At the ML-r2SCAN with HSE06 band edges level, Mg on Sc's site in ScGa7N8 (Cm) (remark: further charges may be stable) shows a (0/-) defect level above the top of the valence band of 0.62 eV.
According to ML-DFT-r2SCAN, In₂Ni₃Tl (P6/mmm, No. 191) has a resistivity ρ at 300 K of 10.4 micro-ohm cm.
According to ML-DFT-r2SCAN, Au₂BaCoOsZn₄ (P4₂/mnm, No. 136) has a plasma energy of 2.95 eV.
According to ML-DFT-r2SCAN, Nb2NC (P63/mmc) has a resistivity ρ at 300 K of 26.9 micro-ohm cm.
At the ML-DFT-r2SCAN level, AlSr₁₂Ti₂Zn₉ (I4/mmm, No. 139) shows a shear modulus of 19.0 GPa.
At the ML-DFT-r2SCAN level, In₆Rb₃S₄Se₁₈Y₁₁ (P1, No. 1) shows an estimated electronic band gap of 1.30 eV.
At the ML-r2SCAN+rVV10 level, the (100) surface of Sr3Ga2Bi4S12 (P21/m) (from the bulk band edges) shows an ionization potential of 5.56 eV.
According to ML-DFT-r2SCAN, Ta3Zr on amorphous ZrO2 with 7 O/nm² between them (remark: a learned potential made the glass) has an unrelaxed W_sep of 3.02 J m⁻².
At the ML-DFT-r2SCAN level, Au₂OY₈ (C2/m, No. 12) shows an estimated electronic band gap of 0.00 eV.
According to ML-DFT-r2SCAN, the Rh₂TiZr(101) surface (P4/mmm, No. 123) has an E_vac − EF of 3.83 eV.
At the ML-DFT-r2SCAN level, HfW₂ on a H-terminated diamond(110) substrate shows a specific interfacial energy of 1.99 J m⁻².
At the ML-r2SCAN+rVV10 with HSE06 band edges level, Pm3̄m MgAu(110)/R3̄m RbYS₂(101̄4) (remark: this method failed a lab check) shows a barrier height ΦBn of 0.78 eV.
At the ML-PBEsol + spin-orbit coupling level, Ni8GeAs2 (C2/m) shows a resistivity ρ at 300 K of 24.9 micro-ohm cm.
At the ML-DFT-HSE06 level, SnZr2O6 (P21/c) shows an estimated electronic band gap of 5.00 eV.
According to ML-r2SCAN with HSE06's shift, (MgO)₀.₄₉(GeO₂)₀.₃₆(HfO₂)₀.₁₅ glass (remark: a learned potential made the glass; this method failed a lab check) has an estimated E_Tauc of 4.68 eV.
According to ML-DFT-r2SCAN, CaO₆SnTi₂ (Amm2, No. 38) has a mh* of 1.17 m0.
At the ML-r2SCAN+rVV10 level, Ccce AuSn4(010) on P63mc BeO(10-10), fit 2 (remark: this method failed a lab check) shows an ideal work of separation of 0.42 J m⁻².
At the ML-DFT-r2SCAN level, CoHf₃Sn₂Ti₃ (P3m1, No. 156) shows an estimated electronic band gap of 0.00 eV.
At the ML-r2SCAN and r2SCAN+rVV10 level, CdCs₈Dy₈Hg₇S₂₄ (P2₁/m, No. 11) shows a static dielectric constant κ of 13.4.
According to ML-r2SCAN with HSE06 band edges, LaGa2 on β-Ga2O3(001) (remark: this method failed a lab check) has a barrier height ΦBn of -0.01 eV.
According to ML-DFT-r2SCAN, La₂O₃Y (P3̄m1, No. 164) has an enthalpy of formation of -3.07 eV atom⁻¹.
At the ML-r2SCAN+rVV10 level, Ta3Cr3C (Fd-3m) shows an enthalpy of formation of -0.24 eV atom⁻¹.
At the ML-DFT-r2SCAN level, the GeZn₄(101) surface (I4/m, No. 87) shows an E_vac − EF of 4.25 eV.
According to ML-DFT-HSE06, Pm on Ca's site in SrCa2Te3 (P-3m1) (remark: further charges may be stable; 4f levels left out) has a (+/0) defect level above the top of the valence band of 2.22 eV.
According to ML-DFT-r2SCAN, amorphous Sb78Sc22 oxide (remark: a learned potential made the glass) has a ΔEf of -2.11 eV atom⁻¹.
At the ML-DFT-r2SCAN level, V_In[0] in AgBa₂In (P2₁/m, No. 11) (indium chemical potential at its upper limit) shows a defect formation energy of 1.42 eV.
At the ML-rev-vdW-DF2 level, LiCa2Cd4PO8 (Cm) shows an enthalpy of formation of -1.99 eV atom⁻¹.
According to ML-DFT-r2SCAN, GeO₈P₂Rb₂ (P3̄, No. 147) has a conduction-band effective mass of 0.61 m0.
At the ML-r2SCAN with HSE06's shift level, Si₄Te₇Se₈₉ glass (remark: a learned potential made the glass; this method failed a lab check) shows an estimated E_Tauc of 1.31 eV.
At the ML-DFT-r2SCAN level, the a-SiO₂/a-HfO₂ interface with Ce–Na oxide interlayer (cation ratio 50:50) (remark: a learned potential made the glass; this method failed a lab check; the HfO2 is largely crystalline) shows a ΔVt of -0.973 V.
At the ML-r2SCAN+rVV10 with HSE06 band edges level, Fm3̄m Co(111)/F4̄3m InAs(110) (remark: this method failed a lab check) shows a barrier height ΦBn of -0.54 eV.
At the ML-DFT-HSE06 level, Mg on Ga's site in GaAlO3 (C2/m) (remark: further charges may be stable) shows a (+/0) defect level above the top of the valence band of 0.09 eV.